# Neural-network predictions for possibly hypothetical materials (not calculations)

Within an ML model of a dielectric-dependent hybrid + SOC, the Pb0.5Ba0.5ZrO3/BiScO3 heterojunction (substrate: Y0.5Bi0.5LuO3(001)) (remark: this method failed a lab check) is found to have a conduction band step from Ba0.5Pb0.5ZrO3 to BiScO3 of -0.6 eV.
Within ML-r2SCAN+rVV10, a LiPd(10-10)/PdS(110) junction (remark: this method failed a lab check) is found to have an ideal work of separation of 2.2 J/m^2.
Within ML-r2SCAN meta-GGA, a (01-12)-oriented surface of CsVO3 (space group R-3c, no. 167) (from the bulk band edges) is found to have a valence band maximum below the vacuum level of 6.3 eV.
YHgHf2Ge2 (space group P63/mmc, no. 194) was studied in ML-r2SCAN meta-GGA, where its bulk modulus B_0 equals 105 GPa.